{"formula": "MgS2O7", "sg": "P1", "xc": "ML-DFT-HSE06", "estimated band gap [eV]": 7.7}
{"formula": "MnPbGeO5", "sg": "Pbam", "xc": "ML-DFT-HSE06", "estimated band gap [eV]": 1.8}
{"formula": "Ti3Hf3Ca4SO19", "sg": "C2/c", "xc": "ML-G0W0 with spin-orbit coupling", "estimated band gap [eV]": 5.0}
{"formula": "NaSO2", "sg": "P2/c", "xc": "ML-DFT-HSE06", "estimated band gap [eV]": 3.6}
{"formula": "OsBi2O6", "sg": "P-1", "xc": "ML-DFT-HSE06", "estimated band gap [eV]": 0.7}
{"formula": "ScLa6Li3Te2I20", "sg": "P3m1", "xc": "ML-DFT-HSE06", "estimated band gap [eV]": 2.9}
{"formula": "Hg3Cs2Cl8", "sg": "C2/m", "xc": "ML-DFT-HSE06", "estimated band gap [eV]": 4.2}
{"formula": "Ag7Zr21Y3N12", "sg": "Pm-3m", "xc": "ML-DFT-HSE06", "estimated band gap [eV]": 0.0}
{"formula": "MnCd15O16", "sg": "Im-3m", "xc": "ML-DFT-HSE06", "estimated band gap [eV]": 0.2}
{"formula": "C2H8N4O3", "sg": "P2_1/c", "xc": "ML-DFT-HSE06", "estimated band gap [eV]": 6.1}
{"formula": "MgYAuSb", "sg": "F-43m", "xc": "ML-DFT-HSE06", "estimated band gap [eV]": 0.0}
{"formula": "Ta3Al2Re3SnMo3S22", "sg": "P1", "xc": "ML-DD-r²SCANH with spin-orbit coupling", "estimated band gap [eV]": 1.4}